Estimates, from a fitted model

# ML-estimated electrical resistivity [μΩ cm]; ML-estimated shear modulus [GPa]; ML-estimated θ_D [K]; ML-estimated T_m [K]; ML-estimated bulk modulus [gigapascals]
Rh3TmC | 59 78 350 1800 209
Co9DyGe4 | 126 73 390 1500 167
Cd8N | 44.4 19 160 630 57
I4/mmm Al2Ni2ErN | 40.3 80 410 1700 154
BaCa | 26.5 6.7 150 1000 12.2
CrGa2 | 85 46 330 1000 90
Sr$_3$La$_4$Sn$_{13}$ | 91 23 190 1300 48.8
NdPd2Rh2C | 67 56 270 1500 166
LaFe$_2$B$_2$C | 90 90 510 1800 164
CPdNb$_2$ | 70 75 350 2000 209
GdNiAl$_4$Si$_{0.16}$Ge$_{1.84}$ | 53 57 400 1400 90
Hg12Fe4Tm | 83 27 160 840 78
VCo$_2$Cu | 22.0 90 490 1500 199
GdTi2Rh5 | 61 71 320 1900 180
Li$_4$Ce$_3$Gd$_3$Ag$_3$Ge$_7$ | 108 42 260 1400 66
VFeSi | 159 100 520 1800 187
Ta0.5Mo0.5 | 7.1 90 320 2900 230
F$\bar{4}$3m Ir$_{10}$V$_5$Si$_{16}$ | 204 80 340 1700 204
HfZrTaNbSe$_4$ | 153 57 290 2000 110
KEu(FeSb)$_4$ | 185 26 210 1300 42.3
V4Cd2O | 110 65 340 1500 149
CeMnAl$_{1.89}$Zn$_{2.11}$ | 66 52 340 1300 83
P$\bar{6}$2m LiErGe | 98 53 340 1700 68
Rh$_{1.36}$Pb$_{1.64}$ | 60 42 210 1100 104